Output of a DFT surrogate for known or invented materials (not simulated directly)

We ran ML-r²SCAN+rVV10 on TlMn2Te2Se4 [P-31m] and found that its elastic modulus c33 is 34 GPa. When monoclinic IrCoZn [P2] is calculated with ML-DFT (r2SCAN), the elastic modulus c33 is 321 GPa. When tetragonal Sc2NbAuC [P4/mmm] is calculated with ML-DFT (r2SCAN), the elastic modulus c33 is 329 GPa. When tetragonal CoIr5Ga4 [P4/mmm] is calculated with ML-DFT (r2SCAN), the elastic modulus c33 is 344 GPa. When tetragonal Ca2TiCuAg4 [P4/mmm] is calculated with ML-DFT (r2SCAN), the elastic modulus c33 is 88 GPa. When Ti3MoAl2 [P4/mmm] is calculated with ML-DFT (r2SCAN), the elastic modulus c33 is 190 GPa. We ran ML-r²SCAN+rVV10 on Ba12CoB3Cl12O12 [P21] and found that its elastic modulus c33 is 68 GPa. We ran ML-DFT (r2SCAN) on tetragonal Y6CoIr [I4/mmm] and found that its elastic modulus c33 is 84 GPa. We ran ML-r²SCAN+rVV10 on monoclinic BiGaO2 [P21] and found that its elastic modulus c33 is 145 GPa. When hexagonal Y4InO3 [P63/mmc] is calculated with ML-DFT (r2SCAN), the elastic modulus c33 is 181 GPa. When TiNi14Si [P4/mmm] is calculated with ML-DFT (r2SCAN), the elastic modulus c33 is 289 GPa. We ran ML-r²SCAN+rVV10 on monoclinic FrF5 [C2/c] and found that its elastic modulus c33 is 30 GPa. We ran ML-r²SCAN+rVV10 on AgGeSrS2 [C2/m] and found that its elastic modulus c33 is 70 GPa. We ran ML-DFT (r2SCAN) on Mg3Pd2Sn3 [Pmmm] and found that its elastic modulus c33 is 98 GPa. When tetragonal NiCuPt6 [I4/mmm] is calculated with ML-DFT (r2SCAN), the elastic modulus c33 is 316 GPa. We ran ML-DFT (r2SCAN) on orthorhombic SrCaGa [Pnma] and found that its elastic modulus c33 is 41 GPa. When tetragonal Zr4AlP [I422] is calculated with ML-DFT (r2SCAN), the elastic modulus c33 is 222 GPa. When monoclinic Ta5Ti [C2/m] is calculated with ML-DFT (r2SCAN), the elastic modulus c33 is 260 GPa. When K2Ge(ClO3)6 [R-3] is calculated with ML-DFT (r2SCAN), the elastic modulus c33 is 38 GPa. When tetragonal ordered Ti0.5Zr0.5Ir [P4/mmm] is calculated with ML-DFT (r2SCAN), the elastic modulus c33 is 342 GPa. When rhombohedral Mo2PtC [R3m] is calculated with ML-DFT (r2SCAN), the elastic modulus c33 is 508 GPa. When hexagonal Pr3Ni13Si2 [P6/mmm] is calculated with ML-DFT (r2SCAN), the elastic modulus c33 is 274 GPa. When tetragonal Sc5SiSe4 [I4/m] is calculated with ML-r²SCAN+rVV10, the elastic modulus c33 is 188 GPa. When monoclinic CrV3O9 [Cc] is calculated with ML-r²SCAN+U, the elastic modulus c33 is 85 GPa. When orthorhombic Ba2AuZn [Amm2] is calculated with ML-DFT (r2SCAN), the elastic modulus c33 is 30 GPa. We ran ML-r²SCAN+U on triclinic Zn5OF11 [P1] and found that its elastic modulus c33 is 113 GPa. When hexagonal CaPtBi [P63/mmc] is calculated with ML-r²SCAN+rVV10, the elastic modulus c33 is 61 GPa. We ran ML-DFT (r2SCAN) on trigonal SrTiV2O8 [P-3m1] and found that its elastic modulus c33 is 120 GPa. When CaGeB2S6 [R-3] is calculated with ML-DFT (r2SCAN), the elastic modulus c33 is 63 GPa. When trigonal NF5 [P3112] is calculated with ML-r²SCAN+rVV10, the elastic modulus c33 is 14 GPa. When tetragonal Zr4NiS2 [I4/mcm] is calculated with ML-DFT (r2SCAN), the elastic modulus c33 is 228 GPa. We ran ML-DFT (r2SCAN) on tetragonal V5Zn4Pt [I4/mmm] and found that its elastic modulus c33 is 191 GPa.